Surrogate-model predictions

| crystal | theory | work of interfacial separation [J/m2] |
|---|---|---|
| fcc Ag(100) covered by tetragonal MnPd(101) | ML-estimated r²SCAN+rVV10 | 2.4 |
| antiperovskite K3OI(110) covered by monoclinic TaON(100) | ML-estimated r²SCAN+rVV10 | 0.5 |